Formula & Space group & Case & Method & Migration energy barrier [eV] \\
\hline
Cu$_4$Gd$_2$N$_3$P$_3$Ta$_2$ & R-3m & migration of the N vacancy, path: the easiest & ML-r2SCAN on a learned potential's paths & 2.33 \\
K$_6$Pd$_4$Po$_6$Te$_2$Zr & P-1 & Po interstitial migration, path: the easiest & ML-r2SCAN on a learned potential's paths & 0.39 \\
Lu$_6$O$_{17}$Si$_4$ & P2/c & migration of the Lu vacancy, ion charge: 3, path: the easiest & ML-HSE06 on a learned potential's paths & 1.72 \\
B$_4$Cu$_3$Na$_3$S$_9$ & P2/m & migration of the Na vacancy, ion charge: 1, path: the easiest & ML-r2SCAN on a learned potential's paths & 0.38 \\
Ca$_3$O$_4$Zr$_4$ & P-3m1 & migration of the O vacancy, ion charge: -2, path: the easiest & ML-r2SCAN+U on a learned potential's paths & 2.49 \\
CCo$_3$Nb$_3$ & Fd-3m & migration of the C vacancy, path: the easiest & ML-r2SCAN on a learned potential's paths & 2.92 \\
cuprous nitride & P6$_3$22 & N interstitial migration, path: the easiest & ML-r2SCAN on a learned potential's paths & 1.22 \\
Rb$_3$S$_4$Ta & I-43m & Rb interstitial migration, ion charge: 1, path: the easiest & ML-r2SCAN+rVV10 on a learned potential's paths & 0.13 \\
Lu$_6$O$_{13}$Sr$_2$ & C2/m & Sr interstitial migration, ion charge: 2, path: the easiest & ML-HSE06 on a learned potential's paths & 1.03 \\
F$_4$Li$_2$Mn & Pmmn & migration of the F vacancy, ion charge: -1, path: the easiest & ML-HSE06 on a learned potential's paths & 0.21 \\
Hf4Al2Si2C3 & P4/mmm & Al migration by the vacancy mechanism, path: the easiest & ML-r2SCAN on a learned potential's paths & 1.08 \\
FrLi$_3$S$_2$ & C2/m & Fr interstitial migration, ion charge: 1, path: the easiest & ML-r2SCAN on a learned potential's paths & 0.23 \\